According to ML-DFT (r2SCAN), the (110) face of orthorhombic Mg₆Pt₅Ag (Cmm2) has a work function of 3.95 eV.
At the ML-DFT (r2SCAN) level, hexagonal Ba₅InAl₅ (P6̄m2) shows an ωp of 2.10 eV.